Machine-learning estimates, not calculations

## BN (F-43m), Ge migration by the interstitial mechanism, zinc-blende, charge 0
estimated r2SCAN results
migration barrier: 1.83 eV

## Ni, Ru_Ni bound to a nearest-neighbour Ni vacancy, fcc
ML-predicted r2SCAN results
energy barrier for diffusion (excluding formation): 1.42 eV